Surrogate-model predictions

compound & method & remark & separation work [J m-2] \\
\hline
Fd-3m LaPt2(110) on Im-3m Cs(110) & estimated r2SCAN+rVV10 & - & 0.76 \\
monoclinic MoO$_2$ (10$\bar{1}$)/cubic Pd$_3$Sn (111) & estimated r2SCAN+rVV10 & - & 1.15 \\
I41/amd YSi2(001) on R-3m CaCN2(11-20) & estimated r2SCAN+rVV10 & this method failed a lab check: work of separation & 0.63 \\
P213 PtAl(110) on P6422 TaSi2(10-10) & estimated r2SCAN+rVV10 & - & 4.16 \\
hexagonal Si$_3$N$_4$ (0001)/trigonal MgBe$_2$N$_2$ (0001) & estimated r2SCAN+rVV10 & - & 1.91 \\
antifluorite Mg$_2$Si (111)/cubic ScN (100) & estimated r2SCAN+rVV10 & - & 0.84 \\
Fm-3m ScSe(100) on P42/mnm RuO2(110) & estimated r2SCAN+rVV10 & - & 3.58 \\
α-BiTaO$_4$ (010)/rhombohedral MgPSe$_3$ (0001) & estimated r2SCAN+rVV10 & - & 0.25 \\
Fd-3m Ge(111) on Fm-3m Li3Sb(111) & estimated r2SCAN+rVV10 & - & 1.08 \\
orthorhombic Gd$_3$NbO$_7$ (010)/cubic YN (100) & estimated r2SCAN+rVV10 & - & 0.89 \\
P63/mcm Hf5Ge3(10-10) on Cmcm TaB(010) & estimated r2SCAN+rVV10 & - & 4.94 \\
tetragonal Pt$_3$Ge (112)/cubic YIr$_2$ (110) & estimated r2SCAN+rVV10 & - & 4.5 \\